Approximate values: calculated results with some random noise added.

Property: metastable (-1/0) CTL above the VBM; system: C on As's site next to C on As's site in cubic BAs (F-43m); approximate DFT-r2SCAN value: 0.3 eV.
Evaluating the VBO (In0.25Al0.75As0.6875Sb0.3125 relative to In0.25Ga0.75As) for the In0.25Al0.75As0.6875Sb0.3125/In0.25Ga0.75As heterojunction, strained to InP (001) with approximate HSE06 + SOC gives 0.09 eV.
Within the approximate DFT-HSE06 approximation, the (+2/+3) CTL below the CBM for an arsenic antisite on the gallium site next to an arsenic antisite on the gallium site (AsGa–AsGa) in zinc-blende gallium monoarsenide takes the value about 0.86 eV.
For the VBO (AlGaAs2 relative to MgAl2O4) for an AlGaAs2(112) [zincblende (110)]/MgAl2O4(110) junction, the approximate r²SCAN+rVV10 with HSE06 band edges value is 3.92 eV.
